These calculated values have been blurred a little, so none is exact

[approximate HSE06] monoclinic Ga2O3, pair made of a lithium interstitial defect and a zinc dopant on a gallium site: binding energy of the complex (> 0 is attractive) for Fermi energy at mid-gap = 0.77 eV
[approximate HSE06] h-BN in P63/mmc, no. 194, pair made of a silicon dopant on a boron site and boron on the nitrogen site: binding energy of the complex (> 0 is attractive) for Fermi energy at mid-gap = 1.43 eV
[approximate HSE06] alpha-quartz O2Si, pair made of a missing oxygen atom and a sulfur dopant on an oxygen site: binding energy of the complex (> 0 is attractive) for neutral pair from neutral constituents = 0.29 eV
[approximate HSE06] Si2N2O in Cmc21, F on O's site next to O on N's site: binding energy of the complex (> 0 is attractive) for Fermi energy at the valence band edge = -0.35 eV